Learned estimates of DFT results (not calculations):

C16H30NiO6 in P-1 was studied in ML-HSE06, where its estimated band gap equals 4.40 eV. CaCrF5 in P212121 was studied in ML-HSE06, where its estimated band gap equals 5.57 eV. Li6C3F2 in P21/c was studied in ML-HSE06, where its estimated band gap equals 2.93 eV. Within ML-HSE06, Rb2SnF4 in Pnma is found to have an estimated band gap of 4.68 eV. CH3NH3Na2InGe(BF4)2F6 in R3m was studied in ML-HSE06, where its estimated band gap equals 6.59 eV. Cs2SnBr2Cl2 in I4/mmm was studied in ML-HSE06, where its estimated band gap equals 2.05 eV. RhSi29C40 in Pm was studied in ML-HSE06, where its estimated band gap equals 1.06 eV. Within ML-HSE06, NaCo(SO4)2 in P-1 is found to have an estimated band gap of 2.58 eV. Within ML-HSE06, Ca9B2C4Cl8 in Cmcm is found to have an estimated band gap of 2.22 eV. HgMgS2 in P-4m2 was studied in ML-G0W0 with spin-orbit coupling, where its estimated band gap equals 2.36 eV. C18H28Cl4N4O10Ir2Zn in P-1 was studied in ML-HSE06, where its estimated band gap equals 2.97 eV. Within ML-HSE06, Sr4Li2Mn3H17 in Fm-3m is found to have an estimated band gap of 1.26 eV. Within ML-HSE06, ErCu6O8Cl in C2/m (remark: 4f levels left out) is found to have an estimated band gap of 0.07 eV. Within ML-HSE06, MnTi3Sn6 in R-3 is found to have an estimated band gap of 0.00 eV. NaMgZnAlTe4 in Pc was studied in ML-HSE06, where its estimated band gap equals 2.84 eV. Within ML-HSE06, Li3YSe3 in R-3 is found to have an estimated band gap of 3.45 eV. Within an ML model of an optimally tuned hybrid with spin-orbit coupling, RbAgZrS3 in P21/m is found to have an estimated band gap of 2.09 eV. Sm3Co2Ge3MoW8 in Cmcm was studied in ML-HSE06 (remark: 4f levels left out), where its estimated band gap equals 0.00 eV. RbMg4Sb2P in P4/mmm was studied in ML-HSE06, where its estimated band gap equals 1.40 eV. Zr3Sn6Mo6O25 in F222 was studied in ML-HSE06, where its estimated band gap equals 1.40 eV. Within ML-HSE06, ThAsO3Sb in C2/m is found to have an estimated band gap of 0.95 eV. AgMg2InSe4 in I-42m was studied in ML-HSE06, where its estimated band gap equals 2.21 eV. Within ML-HSE06, Mg4FeTc2O12 in C2/m is found to have an estimated band gap of 0.68 eV. Within ML-HSE06, CaAs2O6 in Pbcn is found to have an estimated band gap of 4.96 eV. Within ML-HSE06, Tb7Sc7AlNi5Ge10 in Cmm2 (remark: 4f levels left out) is found to have an estimated band gap of 0.00 eV. LiZnGaSe3 in I-42d was studied in ML-DD-RSH-CAM with spin-orbit coupling, where its estimated band gap equals 3.35 eV. Within ML-HSE06, C6H5Cl3S in P-1 is found to have an estimated band gap of 3.77 eV. CaScCoRhC2 in P4mm was studied in ML-HSE06, where its estimated band gap equals 0.00 eV. Au2GaAlS4 in I-4 was studied in ML-GW (G0W0@r²SCAN), where its estimated band gap equals 1.46 eV. Pb4TeBr6 in Cm was studied in ML-HSE06, where its estimated band gap equals 2.45 eV. Li6Ag6Te2Br9Cl in Imm2 was studied in ML-HSE06, where its estimated band gap equals 1.57 eV. CaSn3Cl8 in R-3m was studied in ML-HSE06, where its estimated band gap equals 3.50 eV.